Estimated by a model fitted to DFT

When Si migration by the vacancy mechanism in AlN [P63mc] (wurtzite, on N's site, paired with a vacancy of N, charge 0) is calculated with estimated DFT-HSE06, the migration barrier is 5.11 eV.
We ran estimated DFT-r2SCAN on nickel interstitial migration in zirconia [P4<sub>2</sub>/nmc, #137] (tetragonal, 2+ charge state) and found that its migration barrier is 2.28 eV.
When tin interstitial migration in zinc selenide [F-43m, #216] (zinc-blende, 2+ charge state) is calculated with ML-predicted DFT-HSE06, the migration barrier is 1 eV.
When boron interstitial migration in gallium phosphide [F-43m, #216] (zinc-blende, 3+ charge state) is calculated with ML-DFT-HSE06, the migration barrier is 1.37 eV.
When tantalum interstitial migration in yttrium oxyfluoride [R-3m, #166] (rhombohedral, 3+ charge state) is calculated with surrogate DFT-r2SCAN, the migration barrier is 1.92 eV.
We ran estimated DFT-r2SCAN on Se migration by the vacancy mechanism in ZnS [F-43m] (zinc-blende, on S's site, paired with a vacancy of S, charge +2) and found that its migration barrier is 1.78 eV.
We ran estimated DFT-HSE06 on yttrium interstitial migration in molybdenum disulfide [P6<sub>3</sub>/mmc, #194] (bulk 2H, 3+ charge state) and found that its migration barrier is 1.44 eV.
We ran ML-predicted DFT-r2SCAN on barium interstitial migration in silicon nitride [P6<sub>3</sub>/m, #176] (β-phase, 2+ charge state) and found that its migration barrier is 0.2 eV.
When Cr migration by the vacancy mechanism in SiC [P63mc] (4H, on C's site, paired with a vacancy of C, charge +1) is calculated with ML-DFT-HSE06, the migration barrier is 5.64 eV.
When nickel-vacancy-assisted migration of nickel-site sodium in nickel [Fm-3m, #225] (fcc) is calculated with surrogate DFT-r2SCAN, the migration barrier is 1.51 eV.
We ran surrogate DFT-HSE06 on vanadium interstitial migration in lithium tantalate [R3c, #161] (rhombohedral, 5+ charge state) and found that its migration barrier is 3.18 eV.
We ran ML-DFT-r2SCAN on oxygen-vacancy-assisted migration of oxygen-site iodine in alumina [C2/m, #12] (θ-phase, 3+ charge state) and found that its migration barrier is 2.74 eV.